Estimates, from a fitted model

Table. ML-estimated volume per atom V₀ [Å³].
K₀.₈Li₀.₂ZnP₂H₅O₉ = 10.8
LiGd₂FeO₆ = 11.0
TlSiPt₅ = 15.9
TmGa₂N₂ = 13.3
Ba₂TaGaO₆ = 13.2
CeTeF = 23
CaCr₂HF₁₃ = 13.7
Na₃InO₃ [P4₂/mnm] = 15.0